Machine-learning estimates for materials that may not exist.

[ML-HSE06 on a learned potential's paths] C₁₈H₈B₂N₄S₄ (No. 2), B diffusion via vacancies, ion charge: 2, path: the easiest: activation energy for migration = 1.51 eV
[ML-HSE06 on a learned potential's paths] Sr₃Tb₂O₆ (No. 139), O diffusion via vacancies, ion charge: -2, path: the easiest: activation energy for migration = 0.47 eV
[ML-HSE06 on a learned potential's paths] LuVO₄ (No. 141), Luᵢ diffusion, ion charge: 3, path: the easiest: activation energy for migration = 1.11 eV
[ML-r²SCAN on a learned potential's paths] Y₄C₃ (No. 220), Y diffusion via vacancies, ion charge: 3, path: the easiest: activation energy for migration = 0.81 eV